Surrogate-model predictions.

monoclinic SnIrTe4 (C2/m, #12) by ML-r2SCAN+rVV10 → shear modulus G 21.7 GPa
Mg4Al4V3Fe3O22 (P-1) by ML-r2SCAN meta-GGA → electron band mass 18.4 m_0